Neural-network predictions for possibly hypothetical materials.

Crystal, Theory, Remark, Work of adhesion (at most twice the metal's surface energy) [J/m²]
AgMg(110) on BaSO4(001) (baryte structure), ML-r2SCAN+rVV10, this method failed a lab check, 0.496
Ta(110) on a MoB₂(101̄4) substrate, ML-r2SCAN+rVV10, this method failed a lab check, 5.0
Bi(0001) on a Zr-terminated SrZrO₃(101) substrate, ML-r2SCAN+rVV10, this method failed a lab check, 0.418
TiAl(101) on a Nb₂C(011̄2) substrate, ML-r2SCAN+rVV10, this method failed a lab check, 3.49
Os(0001) on a Pd-terminated PdCoO₂(0001) substrate, ML-r2SCAN+rVV10, this method failed a lab check, 5.0
Cu(001) on a RuB₂(210) substrate, ML-r2SCAN+rVV10, this method failed a lab check, 3.33
Mo(110) on SrO-ended SrTiO3(001) (cubic perovskite structure), ML-r2SCAN+rVV10, this method failed a lab check, 1.10
Cr(110) on a MoN(0001) substrate, ML-r2SCAN+rVV10, this method failed a lab check, 4.62
Pb(001) on a N-terminated tungsten carbide-structured TaN(0001) substrate, ML-r2SCAN+rVV10, this method failed a lab check, 0.95
Pt(111) on a TeO₂(101) substrate, ML-r2SCAN+rVV10, this method failed a lab check, 0.92
Rh(111) on a NaCl(001) substrate, ML-r2SCAN+rVV10, this method failed a lab check, 0.52
Cr(110) on HfC(001) (rock salt structure), ML-r2SCAN+rVV10, this method failed a lab check, 3.03
CuAu(101) on a PbWO₄(101) substrate, ML-r2SCAN+rVV10, this method failed a lab check, 0.58
AgMg(110) on a PdCoO₂(011̄2) substrate, ML-r2SCAN+rVV10, this method failed a lab check, 2.16
Pb(111) on W-ended W2B(001) (CuAl2 structure), ML-r2SCAN+rVV10, this method failed a lab check, 0.95
Mg(0001) on NaCl(001) (rock salt structure), ML-r2SCAN+rVV10, this method failed a lab check, 0.195